Approximate values from a learned model for known or invented materials (not first-principles results).

Calculations on the (51-2) surface of LaMg3In2 (C2/m) with ML-r²SCAN yield an E_vac − EF of 3.7 eV. Calculations on Zn14InGa3O20 (Cmc21) with ML-r²SCAN yield an estimated bandgap energy of 1.4 eV. Calculations on amorphous Nb59H41 at 2.550 g/cm³ with ML-r²SCAN (remark: a learned potential made the glass) yield a total dielectric constant (electronic + ionic) of 17. With ML-r²SCAN, we obtain for an amorphous SiO2–HfO2 dielectric stack incorporating a layer of Yb–Be–O with cation fractions of 75% Yb and 25% Be (remark: a learned potential made the glass; this method failed a lab check; the HfO2 is largely crystalline) a change in threshold voltage of -0.23 V. Calculations on Cs2I8Mg3 (C2/m) with ML-r2SCAN+rVV10 yield a ΔEf of -1.4 eV atom⁻¹. Calculations on Pnma LaRhO3(001) on Fddd Sc2Se3(001) with ML-r2SCAN+rVV10 with HSE06 band edges yield a hole barrier from LaRhO3 into Sc2Se3 of -0.6 eV. Calculations on the point defect Ni_Ge in GeK2Se3 (P-1) (at the allowed chemical potentials that minimize its formation energy) with ML-r2SCAN+rVV10 with HSE06 band edges (remark: further charges may be stable) yield a midgap formation energy of 1.0 eV. With ML-HSE06, we obtain for Ir2MgSn3Y2 (Cm) an estimated bandgap energy of 0.0 eV.